Crystal; Method; Remark; Electron barrier [eV]
VIr3/InGaAs2 (001) stack; ML-r²SCAN with HSE06 band edges; this method failed a lab check; 0.01
VP/ZnO (10-10) stack; ML-r²SCAN with HSE06 band edges; this method failed a lab check; -0.05
BeCu/Si (111) stack, with P segregated at the interface; ML-r²SCAN with HSE06 band edges; this method failed a lab check; 0.41
Mo8P5 on GaSb(001); ML-r²SCAN with HSE06 band edges; this method failed a lab check; 0.47
Au3In/6H-SiC (000-1) stack; ML-r²SCAN with HSE06 band edges; this method failed a lab check; 2.04
MgAg on AlGaN2(0001); ML-r²SCAN with HSE06 band edges; this method failed a lab check; 1.82
NbPtSi/GaAs (001) stack; ML-r²SCAN with HSE06 band edges; this method failed a lab check; 0.71
Hf2Ni/ZnO (10-10) stack; ML-r²SCAN with HSE06 band edges; this method failed a lab check; -0.30
La2Sn5 on Cd2SeTe(001); ML-r²SCAN with HSE06 band edges; this method failed a lab check; -0.35
ScNiGa2/H-terminated diamond (111) stack; ML-r²SCAN with HSE06 band edges; this method failed a lab check; 4.65
V3B2 on O-terminated diamond(110); ML-r²SCAN with HSE06 band edges; this method failed a lab check; 3.06
NbAl3/H-terminated diamond (001) stack; ML-r²SCAN with HSE06 band edges; this method failed a lab check; 4.85
Sn/GaN (000-1) stack; ML-r²SCAN with HSE06 band edges; this method failed a lab check; 1.10
Pd3Sn/BAs (001) stack; ML-r²SCAN with HSE06 band edges; this method failed a lab check; 1.44
W2B/GaSb (001) stack; ML-r²SCAN with HSE06 band edges; this method failed a lab check; 0.38
ZrGa/AlGaSb2 (110) stack; ML-r²SCAN with HSE06 band edges; this method failed a lab check; 0.37